# Output of a DFT surrogate for materials that may not exist

crystal & space group & theory & ω$_p$ [eV] \\
\hline
BeHf$_5$N$_3$ & P3m1, #156 & ML-r2SCAN & 3.4 \\
Sc$_6$AgAl$_5$ & Cmmm, #65 & ML-r2SCAN & 2.8 \\
Hf$_2$Ti$_2$Fe$_5$C$_4$ & Pmc2$_1$, #26 & ML-r2SCAN & 1.7 \\
Mg$_2$Ru$_2$GeSi & Imm2, #44 & ML-r2SCAN & 3.5 \\
La2Ni7Al12 & P-6 & ML-r2SCAN & 3.0 \\
Mo$_3$Co$_3$Si & Fd$\bar{3}$m, #227 & ML-r2SCAN & 2.2 \\
MoCu$_2$Hg & Fm$\bar{3}$m, #225 & ML-r2SCAN & 4.4 \\
BaNiAuSn$_2$ & I$\bar{4}$m2, #119 & ML-r2SCAN & 4.6 \\
La$_2$Au$_4$Ga$_3$Pb & P$\bar{4}$m2, #115 & ML-r2SCAN & 4.6 \\
Sc$_5$Cu$_2$Hf$_4$ & Pbam, #55 & ML-r2SCAN & 2.0 \\
SrCu$_2$ & I4$_1$/amd, #141 & ML-r2SCAN & 4.4 \\
LaGe$_2$Al$_4$Ga & P4/nmm, #129 & ML-r2SCAN & 4.4 \\
Ra$_3$Si$_2$N$_4$ & Imma, #74 & ML-r2SCAN & 1.8 \\
TbZrFe$_{10}$Co & Imm2, #44 & ML-r2SCAN & 3.1 \\
Ba$_3$CuFe$_2$O$_9$ & C2/m, #12 & ML-r²SCAN+U & 1.7 \\
La$_{17}$Ga$_{12}$ & I$\bar{4}$3m, #217 & ML-r2SCAN & 1.2 \\